Machine-learning estimates, not calculations

## alpha-quartz GeO2 [P3121], complex of one Nb atom in place of a host Ge atom and interstitial K at nearest-neighbour separation
ML-HSE06 results
remark: shallow levels aren't counted
transition level below conduction band (+1/0): 1.59 eV

## HfZrO4 [Pc], As on Hf's site next to In on Zr's site, an ordered alloy
surrogate HSE06 results
remark: shallow levels aren't counted
ε(0/-2) measured down from the conduction band edge: 2.01 eV

## tetragonal rutile SnO2, complex of Ti occupying one Sn site and one In atom in place of a host Sn atom at nearest-neighbour separation
ML-predicted HSE06 results
remark: shallow levels aren't counted
CBM-referenced depth of ε(0/-1): 1.95 eV

## orthorhombic Si2N2O, nearest-neighbor pair of phosphorus in place of one nitrogen atom and hafnium substituting for silicon
surrogate HSE06 results
remark: shallow levels aren't counted
charge transition level (0/-1) below the conduction band minimum: 1.12 eV

## rock-salt MgO, interstitial Co atom directly beside a single B atom replacing Mg
ML-HSE06 results
remark: shallow levels aren't counted
depth of the +3/+2 level below the CBM: 4.08 eV

## beta-Ga2O3 [C2/m], Li_i-N_i complex
estimated HSE06 results
remark: shallow levels aren't counted
distance of the +1/0 level below the conduction band: 2.06 eV

## diamond, O interstitial in the first coordination shell of interstitial K
surrogate HSE06 results
remark: shallow levels aren't counted
transition level below conduction band (+1/-1): 2.34 eV

## diamond cubic Si, Ni_i interstitial beside an extra, interstitial H atom
surrogate HSE06 results
remark: shallow levels aren't counted
distance of the +1/-1 level below the conduction band: 0.51 eV

## bixbyite In2O3, B on In's site next to Mg on In's site
ML-estimated HSE06 results
remark: shallow levels aren't counted
energy of the +2/+1 transition below the conduction band bottom: 2.27 eV

## fluorite CaF2, Br_F-Si_Ca complex
ML-predicted HSE06 results
remark: shallow levels aren't counted
+3/+2 level below the conduction band minimum: 8.38 eV

## alpha-SnO [P4/nmm], one Ag atom in place of a host Sn atom in the first coordination shell of interstitial Cl
ML-predicted HSE06 results
remark: shallow levels aren't counted
transition level below conduction band (+1/0): 0.54 eV

## InGaZnO4 [P2/m], Fe on In's site next to a vacancy of O, an ordered alloy
ML-estimated HSE06 results
remark: shallow levels aren't counted
CBM-referenced depth of ε(+2/+1): 1.46 eV

## bulk hexagonal BN, Be_B-Li_B pair
estimated HSE06 results
remark: shallow levels aren't counted
-1/-2 level below the conduction band minimum: 2.62 eV

## baddeleyite (ZrO2), one Fe atom in place of a host Zr atom adjacent to Al occupying one Zr site
ML-HSE06 results
remark: shallow levels aren't counted
distance of the +1/0 level below the conduction band: 4.31 eV

## β-Si3N4 [P63/m], iron in place of one silicon atom paired with tin in place of one silicon atom
estimated HSE06 results
remark: shallow levels aren't counted
+1/0 thermodynamic level below the CBM: 5.5 eV

## monoclinic HfO2, B on Hf's site next to Li on Hf's site
ML-HSE06 results
remark: shallow levels aren't counted
transition level below conduction band (-1/-2): 4.26 eV

## zinc-blende BAs, nearest-neighbour pair of the As_B substitutional defect and F at a site normally held by As
surrogate HSE06 results
remark: shallow levels aren't counted
+2/+1 level below the conduction band minimum: 1.61 eV

## α-Al2O3, N_O-W_Al complex
ML-HSE06 results
remark: shallow levels aren't counted
distance of the 0/-1 level below the conduction band: 2.03 eV

## SiGe, ordered as zinc blende (the real alloy is random), single Sn atom replacing Si with a single Cu atom replacing Si as its nearest neighbour
surrogate HSE06 results
remark: shallow levels aren't counted
distance of the -1/-2 level below the conduction band: 0.45 eV

## wurtzite ZnO [P63mc], one La atom in place of a host Zn atom with one P atom in place of a host Zn atom as its nearest neighbour
ML-estimated HSE06 results
remark: shallow levels aren't counted
E_C − ε(+4/+2): 1.27 eV

## CuAu-I ordered InGaAs2 [P-4m2], single Si atom replacing Ga next to one Nb atom in place of a host Ga atom, an ordered alloy
estimated HSE06 results
remark: shallow levels aren't counted
depth of the +3/+1 level below the CBM: 0.56 eV

## wurtzite GaN [P63mc], one Cl atom in an interstitial position as a nearest neighbour of the Sc-on-Ga substitution
ML-estimated HSE06 results
remark: shallow levels aren't counted
energy of the 0/-1 transition below the conduction band bottom: 0.73 eV

## zinc-blende InP, O occupying one P site immediately neighbouring a single Hf atom replacing In
ML-predicted HSE06 results
remark: shallow levels aren't counted
distance of the +1/0 level below the conduction band: 0.38 eV

## tetragonal SrTiO3, nearest-neighbour pair of interstitial Cr and one Cl atom in an interstitial position
estimated HSE06 results
remark: shallow levels aren't counted
transition level below conduction band (0/-1): 0.2 eV